{"formula": "ordered In0.875Al0.125P", "sg": "F-43m", "case": "P interstitial", "xc": "ML-r2SCAN+rVV10 with HSE06 band edges", "remark": "further charges may be stable", "(+1/0) donor level above the valence band [eV]": 0.8}